Within ML-DFT (r2SCAN), Y2GaBi (space group P63/mmc) is found to have an ε″ (interband, 1 eV) of 22.5.
Within ML-DFT (r2SCAN), Ti6C4Sb (space group Cmcm, no. 63) is found to have an ε″ (interband, 1 eV) of 30.7.
Within ML-DFT (r2SCAN), Ba2ZnRh4Ge3 (space group P-4m2, no. 115) is found to have an ε″ (interband, 1 eV) of 33.9.
Within ML-r²SCAN+rVV10, Ca2Pd4GeBi3 (space group P-4m2, no. 115) is found to have an ε″ (interband, 1 eV) of 30.8.